# Estimates from a network trained on simulations for materials that may not exist

With ML-r²SCAN, we obtain for AuYSnS3 (Pnma) an E_f of -1.2 eV atom⁻¹.
Calculations on Ga2Al (C2/m) with ML-r²SCAN yield an E_f of 0.1 eV atom⁻¹.
Calculations on monoclinic Mn9O28Sm7 (#6) with ML-r²SCAN+U yield an E_f of -2.7 eV atom⁻¹.
Calculations on trigonal As3CsTh2 (#164) with ML-r²SCAN yield an E_f of -1.3 eV atom⁻¹.
With ML-r²SCAN, we obtain for La2Sc4Zn15Co2Ru (R3m) an E_f of -0.3 eV atom⁻¹.
Calculations on monoclinic Fe2Pd13 (#12) with ML-r²SCAN yield an E_f of -0.1 eV atom⁻¹.
Calculations on orthorhombic Ca7In3O2 (#65) with ML-r²SCAN yield an E_f of -1.4 eV atom⁻¹.
With ML-r²SCAN, we obtain for tetragonal Cu9Ga7Ir3Ti6 (#139) an E_f of -0.4 eV atom⁻¹.